Approximate values: calculated results with some random noise added.

What does approximate r2SCAN meta-GGA give for the interfacial segregation energy (Si bulk reference) of Ga in place of Ge or Si at the interface of Ge on Si(110) (0.8×10¹⁴ per cm²)? -0.39 eV.
System: chromium hopping between interstitial positions in zinc blende GaP (q = +1, unpaired electrons: 5); functional: approximate r2SCAN meta-GGA; E_mig for 3D diffusion: about 0.83 eV.
In the approximate PBE0 description of the zirconium-aluminum pair (Zr_Si–Al_Si) in alpha-quartz SiO₂ (P3₂21, no. 154) (remark: the host may rearrange around Al_Si–Zr_Si(+1)), the transition level ε(+/0) measured from the VBM is 0.62 eV.
The energy of the highest-lying transition state in which the impurity atom moves obtained with approximate HSE06 hybrid DFT for migration of the F_O–V_O pair in bixbyite Sc₂O₃ (q = +1) (remark: At the highest saddle the closed shell isn't the lowest electronic state) is 2.01 eV.
What does approximate HSE06 hybrid DFT give for the E_b (energy released on pairing) for neutral defects of the strontium-hafnium pair (Sr_La–Hf_La) in hexagonal La₂O₃ (remark: a level of Hf_La(0) may be missing)? 4.6 eV.
The entry for a ScZn/SiGe(100) Schottky contact (remark: this method failed its lab check) records the approximate r²SCAN with HSE06 band edges p-SBH as 1.0 eV.
We consider a Fe₃Si/CdSe(0001) Schottky contact (remark: this method failed a lab check: a barrier's change between two contacts on one III–V crystal; this method failed a lab check: a barrier's change between two nitrides or other such compounds on Si or Ge), for which the approximate r²SCAN with HSE06 band edges p-SBH is 2.13 eV.
